Formula, Symmetry, Case, Functional, Defect formation enthalpy ΔH_f [eV]
Ag2 Cs2 Hf2 S7, Pmn2_1, "neutral hafnium vacancy (V_Hf), Hf-rich", ML-r2SCAN+rVV10, 6.98